AuS2Sc [P2/c], Au_i, in the growth that favours it most; ML-r2SCAN with HSE06 band edges (remark: further charges may be stable); formation energy with Fermi level in mid gap: 0.86 eV
cadmium silicon arsenide [I-42d], Li_Cd, in the growth that favours it most; ML-r2SCAN with HSE06 band edges (remark: further charges may be stable); formation energy with Fermi level in mid gap: 0.07 eV
HgMgS4Zn2 [I-42m], N_S, in the growth that favours it most; ML-r2SCAN with HSE06 band edges (remark: further charges may be stable); formation energy with Fermi level in mid gap: 3.38 eV
strontium orthogermanate [Fddd], Si_O, in the growth that favours it most; ML-r2SCAN with HSE06 band edges (remark: further charges may be stable); formation energy with Fermi level in mid gap: 4.56 eV
orthorhombic GaO5ScSr2, H_i, in the growth that favours it most; ML-r2SCAN with HSE06 band edges (remark: further charges may be stable); formation energy with Fermi level in mid gap: 0.89 eV
Cs4O8P2Pd [P-1], V_O, in the growth that favours it most; ML-r2SCAN with HSE06 band edges (remark: further charges may be stable); formation energy with Fermi level in mid gap: 1.45 eV
O9Sb2Sr4 [P-3c1], Cl_i; an ML model of the study of a defect (r2SCAN, against HSE06's band edges) (remark: further charges may be stable); defect's formation energy in mid-gap, under the growth that favours it: 2.51 eV
Ca2Se3Sr [P-3m1], U_Ca, in the growth that favours it most; ML-r2SCAN+rVV10 with HSE06 band edges (remark: further charges may be stable); formation energy with Fermi level in mid gap: 0.00 eV